ML estimates for possibly hypothetical materials

ML-HSE06 hybrid DFT gives a triclinic C₆H₆BaN₁₀O₂S(010) slab (space group #2) (from the bulk band edges) an ionization potential of 6.49 eV.
ML-HSE06 hybrid DFT gives a (0001) slab of trigonal silicon diselenide (SiSe₂) (space group #164) (from the bulk band edges) an ionization potential of 6.26 eV.